Values estimated by a neural network for possibly hypothetical materials (not simulated directly):

compound; space group; theory; ε″ (interband, 1 eV)
Ca2YP5; I4/mmm; ML-r²SCAN+rVV10; 11
Ti3TaCo2; Cmmm; ML-r²SCAN; 34